orthorhombic Sr3AuAs2 (strontium gold arsenide) in Pnma, orthorhombic by ML-r²SCAN => root mean square (RMS) electron velocity on the Fermi surface 2.9 ×10⁵ m/s
Sc6Co3TeAuO3 in P2/m by ML-r²SCAN => root mean square (RMS) electron velocity on the Fermi surface 2.7 ×10⁵ m/s
rhombohedral Rh7Ir5V15Nb4Hf7 in R-3m, rhombohedral by ML-r²SCAN => root mean square (RMS) electron velocity on the Fermi surface 2.6 ×10⁵ m/s
orthorhombic LaZrGe4 (lanthanum zirconium germanide) in Amm2, orthorhombic by ML-r²SCAN => root mean square (RMS) electron velocity on the Fermi surface 6.1 ×10⁵ m/s
tetragonal Ca-Pt-Al compound CaPt3Al in I4mm, tetragonal by ML-r²SCAN => root mean square (RMS) electron velocity on the Fermi surface 5.6 ×10⁵ m/s
monoclinic CoIrP6 (cobalt iridium phosphide) in C2/m, monoclinic by ML-r²SCAN => root mean square (RMS) electron velocity on the Fermi surface 3.2 ×10⁵ m/s
orthorhombic Pd-Au-Pb compound Pd4Au3Pb in Fmmm, orthorhombic by ML-r²SCAN => root mean square (RMS) electron velocity on the Fermi surface 7.1 ×10⁵ m/s
Ba12Al16Pd7Au in R-3m by ML-r²SCAN => root mean square (RMS) electron velocity on the Fermi surface 3.2 ×10⁵ m/s
monoclinic CrInOTe2 in C2/m, monoclinic by ML-r²SCAN => root mean square (RMS) electron velocity on the Fermi surface 4.2 ×10⁵ m/s
cubic Ca-Zr-Ga compound CaZrGa2 in Fm-3m, cubic by ML-r²SCAN => root mean square (RMS) electron velocity on the Fermi surface 6.0 ×10⁵ m/s
Ti2Al3Si2BAu in R3m by ML-r²SCAN => root mean square (RMS) electron velocity on the Fermi surface 4.5 ×10⁵ m/s
monoclinic Ca3In2Sb4 (calcium indium antimonide) in C2/m, monoclinic by ML-r2SCAN+rVV10 => root mean square (RMS) electron velocity on the Fermi surface 4.0 ×10⁵ m/s
Ca2Ir2Si3Mn in Cm by ML-r²SCAN => root mean square (RMS) electron velocity on the Fermi surface 3.5 ×10⁵ m/s
Mg2Ni2Ge in Immm by ML-r²SCAN => root mean square (RMS) electron velocity on the Fermi surface 6.6 ×10⁵ m/s
tetragonal Ti-Re-Cu compound Ti3Re2Cu in P4/mmm, tetragonal by ML-r²SCAN => root mean square (RMS) electron velocity on the Fermi surface 4.0 ×10⁵ m/s
rhombohedral Mg3TiNb3N8 (magnesium titanium niobium nitride) in R-3m, rhombohedral by ML-r²SCAN => root mean square (RMS) electron velocity on the Fermi surface 4.7 ×10⁵ m/s
triclinic Pb6Pt2Ag3Ga6Y13 in P1, triclinic by ML-r²SCAN => root mean square (RMS) electron velocity on the Fermi surface 2.7 ×10⁵ m/s
monoclinic Hf2Sc4Ge3C3 in C2/c, monoclinic by ML-r²SCAN => root mean square (RMS) electron velocity on the Fermi surface 5.1 ×10⁵ m/s
orthorhombic Zn-Al-Sc compound Zn8AlSc2 in Immm, orthorhombic by ML-r²SCAN => root mean square (RMS) electron velocity on the Fermi surface 6.4 ×10⁵ m/s
hexagonal Sc-Ni-Zn compound ScNiZn in P-62m, hexagonal by ML-r²SCAN => root mean square (RMS) electron velocity on the Fermi surface 3.4 ×10⁵ m/s
CaLa2Mn3Cu6 in R-3m by ML-r²SCAN => root mean square (RMS) electron velocity on the Fermi surface 2.8 ×10⁵ m/s
MgPtZn11 in C2/m by ML-r²SCAN => root mean square (RMS) electron velocity on the Fermi surface 9 ×10⁵ m/s
tetragonal La-Cu-Ag compound LaCu2Ag2 in I4/mmm, tetragonal by ML-r²SCAN => root mean square (RMS) electron velocity on the Fermi surface 6.4 ×10⁵ m/s
orthorhombic Hf9CoB6Pd7 in Pca21, orthorhombic by ML-r²SCAN => root mean square (RMS) electron velocity on the Fermi surface 2.8 ×10⁵ m/s